# Estimates from a network trained on simulations for known or invented materials

With ML-DFT-HSE06, we obtain for TiCr5Fe3 in No. 1 a predicted band gap Eg of 0.00 eV.
With ML-PBE0, we obtain for AcRuNbO6 in P-31c a predicted band gap Eg of 2.67 eV.
With ML-DFT-HSE06, we obtain for Zr5Si2C2ClF in No. 164 a predicted band gap Eg of 0.00 eV.
With ML-DFT-HSE06, we obtain for CsAgCl2 in P4/nmm a predicted band gap Eg of 3.71 eV.
With ML-HSE06+D3, we obtain for Cs3Sn2VTe3 in No. 59 a predicted band gap Eg of 1.28 eV.
With ML-DFT-HSE06, we obtain for Fe3RuSn2(PO4)6 in R3 a predicted band gap Eg of 1.57 eV.
Calculations on C20H34N4O4S2 in No. 2 with ML-DFT-HSE06 yield a predicted band gap Eg of 4.12 eV.
Calculations on MgBe4Te5 in I-4 with ML-HSE06+D3 yield a predicted band gap Eg of 2.83 eV.
Calculations on Ca6Te5S in No. 12 with ML-DFT-HSE06 yield a predicted band gap Eg of 2.24 eV.
With ML-DFT-HSE06, we obtain for MgNi2Te8 in No. 1 a predicted band gap Eg of 0.00 eV.
Calculations on TlFeO2 in P41212 with ML-DFT-HSE06 yield a predicted band gap Eg of 3.34 eV.
Calculations on MnTa8Rb7Te8O48 in C2 with ML-DFT-HSE06 yield a predicted band gap Eg of 2.51 eV.
With ML-DFT-HSE06, we obtain for K2InPuO6 in Fm-3m a predicted band gap Eg of 2.86 eV.
Calculations on LaTa2NbN6 in No. 2 with ML-DFT-HSE06 yield a predicted band gap Eg of 2.27 eV.
With ML-DFT-HSE06, we obtain for LaIrO5 in No. 2 a predicted band gap Eg of 1.08 eV.
Calculations on CsMgAsO4·6H2O in No. 31 with ML-DFT-HSE06 yield a predicted band gap Eg of 6.35 eV.